Task: estimate the ML-r2SCAN+rVV10 result for a (112)-oriented surface of tetragonal SrBa4Te5 (#139).
Answer: specific surface energy 0.46 J/m²

Q: What does an ML model of the study of adsorption in HSE06+D4 (starting from r2SCAN's structures) give for a (10-14)-oriented surface of rhombohedral Pt3Al8Ti4Hf (#166)?
A: The HSE06+D4 adsorption energy of fluorine is -2.51 eV.

Task: estimate the ML-r2SCAN+rVV10 result for Al and Bi on each other's sites in tetragonal AlBiAg2O4 (#82) (charge: 0).
Answer: close anti-site pair energy 1.56 eV

Task: estimate the ML-DFT-r2SCAN result for Y2NiB6 (Pbam).
Answer: ΔH_f -0.65 eV per atom

Task: estimate the ML-r2SCAN+U result for a (10-1)-oriented surface of monoclinic VTi2SrO7 (#12) (from the bulk band edges).
Answer: valence band maximum below the vacuum level 5.43 eV

Task: estimate the ML-DFT-r2SCAN result for Nb8C2N3 (C2/m).
Answer: bulk resistivity at room temperature 52 μΩ-cm

Task: estimate the ML-DFT-HSE06 result for amorphous Si64Mg36 oxynitride with 39% N (remark: a learned potential made the glass).
Answer: predicted electronic gap counting tail states 4.21 eV

Task: estimate the ML-DFT-r2SCAN result for orthorhombic CaZnO2 (#19).
Answer: ΔH_f -2.36 eV per atom

Task: estimate the ML-RPBE result for the (113) surface of TiNi6Al (P4/mmm).
Answer: O adsorption energy (RPBE) -0.78 eV

Q: What does ML-DFT-r2SCAN give for rhombohedral Mg9La2Ca (#166)?
A: The B_0 is 35.6 GPa.

Q: What does ML-r2SCAN+rVV10 give for rhombohedral Pd5Sn2La4 (#166)?
A: The ħω_p is 2.61 eV.

Q: What does ML-r2SCAN+rVV10 give for orthorhombic InCaAcSe3 (#63)?
A: The hole effective mass m_h* is 0.78 m_e.

Task: estimate the ML-G0W0 with spin-orbit coupling result for tetragonal RhMnO4 (#109).
Answer: predicted band gap 0.43 eV

Q: What does ML-r2SCAN+rVV10 give for monolayer PtTe2 on V(110)?
A: The unrelaxed interfacial cleavage energy is 2.19 J/m².

Q: What does ML-DFT-PBEsol give for orthorhombic VMgCuO4 (#63)?
A: The ΔH_f is -2.11 eV per atom.

Q: What does ML-r2SCAN+rVV10 give for non-crystalline MgSiLaOx (Mg:Si:La = 45:41:14) (remark: a learned potential made the glass)?
A: The tensile modulus is 95 GPa.

Q: What does ML-DFT-r2SCAN give for tetragonal Rh4Mg3B2 (#107)?
A: The B_0 is 145 GPa.

Q: What does ML-r2SCAN+rVV10 give for Ir(111) on TeO2(101) (paratellurite structure) (remark: this method failed a lab check)?
A: The work of separation is 1.07 J/m².

Task: estimate the ML model of a dielectric-dependent hybrid + SOC result for β-Al0.25In0.5Ga1.25O3/β-Al1.5In0.25Ga0.25O3 on β-Ga2O3(010) (remark: this method failed a lab check).
Answer: E_c(β-Al1.5In0.25Ga0.25O3) - E_c(β-Al0.25In0.5Ga1.25O3) 1.29 eV

Task: estimate the ML-r2SCAN+rVV10 result for the cubic InP (110)/rhombohedral Sb2Te3 (0001) interface (remark: this method failed a lab check).
Answer: work of separation 0.30 J/m²

Task: estimate the ML-DFT-r2SCAN result for the (110) surface of RaTaO3 (Pm-3m).
Answer: specific surface energy 1.34 J/m²

Task: estimate the ML-r2SCAN+U and HSE06 result for trigonal CuFe2SrTeO8 (#163).
Answer: static ε_r 12.1

Q: What does ML-HSE06 + SOC give for the InGaAs (93.75% In)/In0.3125Ga0.6875As0.125P0.875 interface, strained to GaP (001) (remark: this method failed a lab check)?
A: The E_v(In0.9375Ga0.0625As) - E_v(In0.3125Ga0.6875As0.125P0.875) is 0.76 eV.

Task: estimate the ML-r2SCAN+rVV10 result for the cubic LaSn3 (110)/hexagonal AlN (11-20) interface, coincidence cell 2 (remark: this method failed a lab check).
Answer: work of separation 1.19 J/m²

Task: estimate the ML-DFT-r2SCAN result for orthorhombic CoY3Ge7 (#38).
Answer: ħω_p 3.49 eV

Task: estimate the ML model of a dielectric-dependent hybrid + SOC result for the KNbO3/AgNbO3 interface, strained to BaZrO3 (001) (remark: this method failed a lab check).
Answer: E_v(KNbO3) - E_v(AgNbO3) -0.29 eV

Task: estimate the ML-r2SCAN+rVV10 result for orthorhombic CaGeSe2 (#19) (calculated at 300 K).
Answer: lattice contribution to thermal conductivity in the isotopically pure limit 1.39 W/mK

Q: What does ML-r2SCAN with HSE06's shift give for non-crystalline Si-Zr-O-N (cation ratio Si:Zr = 96:4, N/(N+O) = 0.66) (remark: a learned potential made the glass; this method failed a lab check)?
A: The predicted band gap energy by the Tauc method is 3.95 eV.

Q: What does ML-r2SCAN+rVV10 give for the (1-22) surface of Lu6Cd3O2N2Se6F2 (P-1)?
A: The specific surface energy is 0.77 J/m².

Task: estimate the ML-DFT-r2SCAN result for a dilute Rh solute in cubic Pd (palladium) (#225).
Answer: impurity solution energy relative to its pure element 0.22 eV

Q: What does ML-r2SCAN+rVV10 give for a-Fe–Sn–Ge–Si (54 at.% Fe, 8 at.% Sn, 18 at.% Ge and 20 at.% Si) (remark: a learned potential made the glass)?
A: The tensile modulus is 120 GPa.

Q: What does ML-r2SCAN+rVV10 with HSE06 band edges give for 1L Sb2Te3 in contact with NiAl (110) (remark: this method failed a lab check)?
A: The Schottky barrier to the conduction band is -0.26 eV.